Estimated by a model fitted to DFT

alpha-quartz SiO2 (space group P3221), one Cr atom in an interstitial position next to P substituting for O
functional: estimated HSE06
binding energy (positive if they attract) (P_O(+1) + Cr_i(+2) → P_O–Cr_i(+3)): -0.44 eV

rhombohedral LiTaO3, Co_i, q = +3
functional: estimated r2SCAN
long-range migration barrier: 2.37 eV

rutile TiO2 (space group P42/mnm), Zr_Ti-F_i pair
functional: ML-predicted HSE06
binding energy in the neutral charge state: 0.03 eV

polar orthorhombic HfO2 (space group Pca21), nearest-neighbour pair of a single Sn atom replacing Hf and Se occupying one O site
functional: ML-predicted HSE06
pair binding energy (Se_O(0) + Sn_Hf(0) → Se_O–Sn_Hf(0)): 0.59 eV

θ-Al2O3, complex of Nb occupying one Al site and Sc at a site normally held by Al at nearest-neighbour separation
functional: surrogate HSE06
remark: shallow levels aren't counted
transition level above valence band (+1/0): 4.24 eV

ZrO2 (space group P42/nmc), -6 state of the Zn_Zr-V_Zr pair, tetragonal
functional: surrogate r2SCAN
migration barrier: 2.53 eV

AlAs, interstitial Cu in the 0 charge state, zinc-blende
functional: ML-r2SCAN
migration enthalpy: 0.41 eV

beta-Ga2O3 (space group C2/m), single Na atom replacing Ga directly beside Mo substituting for Ga
functional: ML-predicted HSE06
remark: shallow levels aren't counted
ε(0/-1) − E_V: 2.82 eV